Values estimated by a neural network (not calculations).

1. In0.0625Al0.9375N/In0.1875Al0.8125N on ZnO(10−10): ML-HSE06 + SOC predicted band gap Eg of the second layer 3.68 eV
2. junction between In0.125Al0.8125Ga0.0625N and Ga0.875In0.125N, (10−10) orientation, at the in-plane lattice constant of AlN: ML-HSE06 + SOC predicted band gap Eg of the second layer 2.77 eV
3. junction between AlP0.3125As0.6875 and Ga0.75In0.25As, (001) orientation, at the in-plane lattice constant of GaAs: ML-HSE06 + SOC predicted band gap Eg of the second layer 0.95 eV
4. junction between Ga0.125In0.875As and Al0.3125In0.6875As, (001) orientation, at the in-plane lattice constant of GaSb: ML-HSE06 + SOC predicted band gap Eg of the second layer 0.70 eV
5. junction between Ga0.1875Al0.8125Sb and Cd0.6875Mg0.3125Se0.875Te0.125, (001) orientation, at the in-plane lattice constant of AlAs0.3125Sb0.6875: ML-HSE06 + SOC predicted band gap Eg of the second layer 1.73 eV
6. junction between Hg0.5Mg0.5Se0.75Te0.25 and Al0.25Ga0.75P0.0625Sb0.9375, (110) orientation, at the in-plane lattice constant of GaSb: ML-HSE06 + SOC predicted band gap Eg of the second layer 0.83 eV
7. junction between In0.75Al0.0625Ga0.1875As and Al0.25In0.75As, (001) orientation, at the in-plane lattice constant of GaSb: ML-HSE06 + SOC predicted band gap Eg of the second layer 0.629 eV
8. junction between Ge and Ge0.9375Si0.0625, (001) orientation, at the in-plane lattice constant of GaAs: ML-HSE06 + SOC predicted band gap Eg of the second layer 0.75 eV
9. junction between Ga0.75In0.25N and Al0.75In0.25N, (0001) orientation, at the in-plane lattice constant of GaN: ML-HSE06 + SOC predicted band gap Eg of the second layer 3.47 eV
10. junction between Ge0.15625Si0.84375 and Ge0.53125Si0.46875, (001) orientation, at the in-plane lattice constant of Si: ML-HSE06 + SOC predicted band gap Eg of the second layer 0.74 eV
11. In0.75Al0.25P0.75Sb0.25/In0.4375Al0.5Ga0.0625As on InP(001): ML-HSE06 + SOC predicted band gap Eg of the second layer 1.40 eV
12. Zn0.4375Mg0.5625Te/Zn0.5Cd0.5Te on CdTe(001): ML-HSE06 + SOC predicted band gap Eg of the second layer 1.33 eV
13. GaP0.25Sb0.75/In0.3125Ga0.6875As on GaAs(110): ML-HSE06 + SOC predicted band gap Eg of the second layer 0.87 eV
14. In0.6875Al0.3125P/GaP0.25Sb0.75 on GaAs0.9375P0.0625(110): ML-HSE06 + SOC predicted band gap Eg of the second layer 0.627 eV
15. In0.375Al0.0625Ga0.5625P/In0.8125Ga0.1875As0.6875P0.3125 on Ge(110): ML-HSE06 + SOC predicted band gap Eg of the second layer 0.76 eV
16. junction between Ga0.1875In0.8125P and GaSb0.5As0.5, (110) orientation, at the in-plane lattice constant of InP: ML-HSE06 + SOC predicted band gap Eg of the second layer 0.71 eV
17. In0.3125Al0.6875As/In0.4375Al0.4375Ga0.125As0.8125Sb0.1875 on In0.5625Al0.4375As(001): ML-HSE06 + SOC predicted band gap Eg of the second layer 1.08 eV
18. junction between In0.8125Ga0.1875As0.75Sb0.25 and In0.5625Ga0.4375P0.5Sb0.5, (110) orientation, at the in-plane lattice constant of Al0.375Ga0.625Sb: ML-HSE06 + SOC predicted band gap Eg of the second layer 0.485 eV
19. junction between In0.1875Al0.8125As0.5625Sb0.4375 and Zn0.5625Cd0.3125Mg0.125Se, (001) orientation, at the in-plane lattice constant of ZnTe: ML-HSE06 + SOC predicted band gap Eg of the second layer 1.71 eV
20. Ge/Hg0.375Mg0.625S on InP(001): ML-HSE06 + SOC predicted band gap Eg of the second layer 2.24 eV
21. In0.625Ga0.375As/CdS on GaAs(001): ML-HSE06 + SOC predicted band gap Eg of the second layer 2.01 eV
22. junction between CdTe0.0625S0.9375 and Si0.09375Ge0.78125Sn0.125, (001) orientation, at the in-plane lattice constant of InP: ML-HSE06 + SOC predicted band gap Eg of the second layer 0.326 eV
23. junction between Ga0.0625In0.9375As and AlSb0.25As0.75, (001) orientation, at the in-plane lattice constant of InP: ML-HSE06 + SOC predicted band gap Eg of the second layer 1.51 eV
24. junction between GaSb and GaSb, (110) orientation, at the in-plane lattice constant of InAs0.0625P0.9375: ML-HSE06 + SOC predicted band gap Eg of the second layer 0.586 eV
25. junction between InAs and In0.375Ga0.625As0.0625P0.9375, (110) orientation, at the in-plane lattice constant of GaAs: ML-HSE06 + SOC predicted band gap Eg of the second layer 1.87 eV
26. junction between In0.125Al0.6875Ga0.1875N and In0.1875Al0.5Ga0.3125N, (0001) orientation, at the in-plane lattice constant of Al0.1875Ga0.8125N: ML-HSE06 + SOC predicted band gap Eg of the second layer 3.39 eV
27. In0.9375Al0.0625As0.9375Sb0.0625/InAs0.125P0.875 on InP(001): ML-HSE06 + SOC predicted band gap Eg of the second layer 1.24 eV
28. Al0.75Ga0.25As0.75Sb0.25/Si0.21875Ge0.6875Sn0.09375 on Si0.25Ge0.75(110): ML-HSE06 + SOC predicted band gap Eg of the second layer 0.535 eV
29. junction between In0.375Ga0.625As0.0625Sb0.9375 and In0.625Al0.0625Ga0.3125As, (001) orientation, at the in-plane lattice constant of InP: ML-HSE06 + SOC predicted band gap Eg of the second layer 0.617 eV
30. junction between Ge0.71875Si0.28125 and Ge0.75Si0.25, (001) orientation, at the in-plane lattice constant of Si0.75Ge0.25: ML-HSE06 + SOC predicted band gap Eg of the second layer 0.73 eV
31. In0.1875Al0.8125P/AlP0.3125Sb0.6875 on Al0.5Ga0.5As(110): ML-HSE06 + SOC predicted band gap Eg of the second layer 0.82 eV
32. junction between Hg0.1875Cd0.0625Mg0.75S0.875Se0.125 and AlSb0.3125P0.6875, (110) orientation, at the in-plane lattice constant of Ge: ML-HSE06 + SOC predicted band gap Eg of the second layer 1.43 eV